These calculated values have been blurred a little, so none is exact

* 4H-silicon carbide, V_{C}–P_{Si} complex: approximate hybrid DFT (HSE06) E(+1/0) - E_VBM 2.27 eV
* HfSiO4 (I41/amd), Al on Si's site next to Si on Hf's site: approximate hybrid DFT (HSE06) (remark: Al_Si–Si_Hf(+1) can rearrange into a lower defect; Al_Si–Si_Hf can rearrange into a lower defect; the host may rearrange around Al_Si–Si_Hf(+1); the host may rearrange around Al_Si–Si_Hf(+2)) E(+2/+1) - E_VBM 0.01 eV